{"compound": "orthorhombic Mg3TiGe2N6", "space_group": "Pmc21", "method": "ML-r²SCAN", "shear modulus [GPa]": 75}
{"compound": "cubic La4RhTe3", "space_group": "I4132", "method": "ML-r2SCAN+rVV10", "shear modulus [GPa]": 24.8}